# Output of a DFT surrogate for real and hypothetical materials (not calculations)

* NaSr2AlP3 (space group C2/m), Al–Na exchange defect, charge: 0: ML-r²SCAN+rVV10 formation energy of a close antisite pair 1.78 eV
* Sc2Ag3Sb3 (space group R3c), Sb and Sc on each other's sites, charge: 0: ML-r2SCAN formation energy of a close antisite pair 2.52 eV
* Ta5CuSi8Ni7W2 (space group Pmm2), Cu–Ni exchange defect, charge: 0: ML-r2SCAN formation energy of a close antisite pair -0.07 eV
* CoNb (space group P6/mmm), Co–Nb exchange defect, charge: 0: ML-r2SCAN formation energy of a close antisite pair 1.59 eV
* Sr3NdHo2O9 (space group P63/mmc), Sr and Nd on each other's sites, charge: 0: ML-r2SCAN formation energy of a close antisite pair 0.66 eV
* Ag7PbF12 (space group Cm), Pb and F on each other's sites, charge: 0: ML-r2SCAN formation energy of a close antisite pair 2.17 eV
* MgFe2O(PO4)2 (space group Pnma), Fe and P on each other's sites, charge: 0: ML-r²SCAN+rVV10 formation energy of a close antisite pair 2.48 eV
* Ta2NiC (space group P63/mmc), Ni–Ta exchange defect, charge: 0: ML-r2SCAN formation energy of a close antisite pair 2.99 eV
* CsNaCd3S4 (space group Ibam), S–Cs exchange defect, charge: 0: ML-r²SCAN+rVV10 formation energy of a close antisite pair 3.83 eV
* Mg2Sn2As3P (space group C2), Mg and As on each other's sites, charge: 0: ML-r²SCAN+rVV10 formation energy of a close antisite pair 2.71 eV
* YNbB2 (space group Pnma), Nb–Y exchange defect, charge: 0: ML-r2SCAN formation energy of a close antisite pair 2.21 eV
* Cs8MgAs2P10 (space group P-1), As–Cs exchange defect, charge: 0: ML-r²SCAN+rVV10 formation energy of a close antisite pair 2.19 eV
* Sc2ZrN2 (space group Immm), Sc–Zr exchange defect, charge: 0: ML-r2SCAN formation energy of a close antisite pair 0.01 eV
* LaFeGe3 (space group I4mm), Ge–Fe exchange defect, charge: 0: ML-r2SCAN formation energy of a close antisite pair 1.75 eV
* Ta2MoB2 (space group P4/mbm), Ta–B exchange defect, charge: 0: ML-r2SCAN formation energy of a close antisite pair 7.19 eV
* KScF4 (space group C2/c), Sc and K on each other's sites, charge: 0: ML-r2SCAN formation energy of a close antisite pair 2.40 eV